Estimates from a network trained on simulations for real and hypothetical materials (not calculations)

[ML-r²SCAN] orthorhombic As2BC2Mo2Nb6 in Pmc21: formation energy from the elements = -0.6 eV atom⁻¹